ML estimates for known or invented materials (not calculations).

When murdochite-type Mg₆MnO₈ is calculated with ML-r2SCAN+U and HSE06, the RI is 1.8.

When ZnHgS2 (space group Cm) is calculated with ML-HSE06, the RI is 2.5.

We ran ML-r2SCAN and r2SCAN+rVV10 on Sr2SeF2 (space group I4/mmm) and found that its RI is 1.9.

We ran ML-r2SCAN and r2SCAN+rVV10 on Rb₃OBr (space group P6₃/mmc, hexagonal) and found that its RI is 1.7.

When K₂Sc₂GeS₆ (space group P3̄1m, trigonal) is calculated with ML-HSE06, the RI is 2.3.

We ran ML-PBE0, of the electrons alone, at long wavelengths on Na2MgHf(PO4)2(TeO4) (space group Cc) and found that its RI is 1.7.

We ran ML-HSE06, of the electrons alone, at long wavelengths on Sr2InTaN4 (space group I-4) and found that its RI is 2.3.

When Ra2PdSnO6 (space group I4/mmm) is calculated with ML-r2SCAN+U and PBEsol+U, the RI is 3.1.

We ran ML-PBEsol+U on AgHgMoN₂O₉ (space group P2₁/m, monoclinic) and found that its RI is 2.0.

When Li₅SiP₃ (space group Cc, monoclinic) is calculated with ML-HSE06, the RI is 2.6.

When SrFe₂Sb₂(PO₄)₆ (space group R3̄, rhombohedral) is calculated with ML-r2SCAN+U and HSE06, the RI is 1.7.

When HgSb₂V₂O₁₁ (space group R3̄m, rhombohedral) is calculated with ML-HSE06, the RI is 1.9.

We ran ML-r2SCAN+U and HSE06 on Li₄GdMn₃SbO₉ (space group P1̄, triclinic) and found that its RI is 1.9.

We ran ML-r2SCAN and r2SCAN+rVV10 on TlTbSe₂ (space group R3̄m, rhombohedral) and found that its RI is 2.7.

When Rb4ZrSe4 (space group I-42m) is calculated with ML-HSE06, the RI is 1.8.

We ran ML-HSE06 on CrNaO4 (space group Cmcm) and found that its RI is 1.7.